Source of all values: a machine-learned model estimating the named method's output, not calculations or measurements. Some random noise has been added.

We consider Bi(0001) deposited over 4.2e14 Al atoms per square centimetre on A-type sesquioxide-type La2O3(0001) (remark: this method failed a lab check: a work of adhesion's change between two substrates), for which the ML-r2SCAN+rVV10 relaxed separation energy per unit area is about 0.61 J/m2.
ML-r2SCAN predicts the work of separation (relaxed separated slabs minus the joined interface, per unit area, with the impurity on its preferred side) for BeAl2O4(100) (olivine structure) covered first with C at a dose of 8.3e14 cm^-2 and then with Pd(111) (remark: not checked against measurements) to be 0.7 J/m2.
For a film of Bi(0001) on V-ended aluminium diboride-type VB2(0001) with 10.5 atoms of O per square nanometre at the interface (remark: this method has passed no lab check, and failed one on pairs that react), the ML-r2SCAN+rVV10 relaxed work of adhesion is about 0.5 J/m².
Note on a film of Mo(110) on PtSi(111) (MnP structure) with S at 0.67 monolayer coverage at the interface (remark: not checked against measurements): work of separation with ML-r2SCAN is 0.38 J/m².
Note that the ML-r2SCAN work of separation for the Sn(100)/FeB-type HfSi(210) boundary decorated with 4.7e14 N atoms per square centimetre (remark: not checked against measurements) is about 0.99 J/m2.
ML-r2SCAN+rVV10 puts the relaxed interfacial work of separation for the Al(111)/TiSi-ended Ti5Si3(0001) (Mn5Si3 structure) junction incorporating Mn at 6.3 atoms per nm² (remark: this method has passed no lab check, and failed one on pairs that react) at 3.1 J/m².
ML-r2SCAN separation energy per unit area (after relaxation, impurity kept on the side that minimizes the energy) for Sn(100) in contact with rock salt-type TiN(001) across an interface containing Mg at a dose of 2.2e14 cm^-2 (remark: not checked against measurements): 0.4 J/m2.
Question: For Au(001) on GeO2(100) (rutile structure) with F at 5.3 atoms per nm² trapped beneath the film (remark: this method failed a lab check: a work of adhesion's change between two substrates), what is the relaxed interfacial work of separation in ML-r2SCAN+rVV10? Answer: about 1.4 J/m².
The value we adopt for the ML-r2SCAN+rVV10 separation energy per unit area (after relaxation, impurity kept on the side that minimizes the energy) of polar orthorhombic hafnia-type HfO2(110) covered first with 5.5e14 atoms/cm² of Al and then with Cu(001) (remark: this method failed a lab check: a work of adhesion's change between two substrates) is 3.0 J/m2.
